Machine-learning estimates, not calculations

Q: What does ML-estimated HSE give for Y incorporated on the Mo sublattice neighboring Nb incorporated on the Mo sublattice (Y_{Mo}–Nb_{Mo}) in molybdenite (molybdenum disulfide) (P6₃/mmc, hexagonal)?
A: The complex binding energy (> 0 is attractive) for Nb_{Mo}¹⁻ + Y_{Mo}¹⁻ → (Nb_{Mo}-Y_{Mo})²⁻ is -0.49 eV.

Q: What does surrogate HSE give for Y incorporated on the Zr sublattice neighboring Ba incorporated on the Zr sublattice (Y_{Zr}–Ba_{Zr}) in monoclinic zirconia (remark: shallow levels aren't counted)?
A: The acceptor ionization energy (0/1−) is 0.82 eV.

Q: What does ML-HSE give for Ca on Ga's site next to N on As's site in CuAu-I ordered InGaAs2 (P-4m2) (an ordered alloy)?
A: The complex binding energy (> 0 is attractive) for Ca_{Ga}¹⁻ + N_{As}⁰ → (Ca_{Ga}-N_{As})¹⁻ is 0.83 eV.

Q: What does ML-predicted HSE give for Mo incorporated on the Hf sublattice neighboring Mg incorporated on the Hf sublattice (Mo_{Hf}–Mg_{Hf}) in monoclinic hafnium oxide (P2₁/c, monoclinic) (remark: shallow levels aren't counted)?
A: The acceptor ionization energy (0/1−) is 3.09 eV.

Q: What does surrogate HSE give for Fe on Ga's site next to interstitial Be in beta-Ga2O3 (C2/m)?
A: The complex binding energy (> 0 is attractive) for Fermi level at the host's own trapped hole's level is -0.39 eV.

Task: estimate the ML-estimated HSE result for the K interstitial neighboring the F interstitial (Kᵢ–Fᵢ) in c-silicon.
Answer: complex binding energy (> 0 is attractive) for Fᵢ¹⁺ + Kᵢ¹⁺ → (Fᵢ-Kᵢ)²⁺ -0.08 eV

Q: What does surrogate HSE give for the Fe interstitial neighboring C incorporated on the Y sublattice (Feᵢ–C_{Y}) in cubic yttrium oxide (remark: shallow levels aren't counted)?
A: The ε(3+/2+) − E_v is 2.25 eV.

Task: estimate the ML-estimated HSE result for C on Ge's site next to Te on Ge's site in diamond-cubic Ge (Fd-3m) (remark: shallow levels aren't counted).
Answer: ε(1+/0) − E_v 0.5 eV

Q: What does ML-HSE give for Cu hopping between interstitial positions in anatase titanium dioxide (q=+3)?
A: The migration barrier is 1.12 eV.

Task: estimate the ML-r²SCAN result for Zr hopping between interstitial positions in 3C-silicon carbide (q=0).
Answer: migration barrier 1.68 eV

Task: estimate the ML-HSE result for Na incorporated on the Zn sublattice neighboring La incorporated on the Zn sublattice (Na_{Zn}–La_{Zn}) in wurtzite zinc oxide (P6₃mc, hexagonal).
Answer: complex binding energy (> 0 is attractive) for n-type limit, E_F = E_c 0.49 eV

Q: What does estimated r²SCAN give for Si migration by the vacancy mechanism in ZnSe (F-43m) (zinc-blende, on Zn's site, paired with a vacancy of Zn, charge 0)?
A: The migration barrier is 1.9 eV.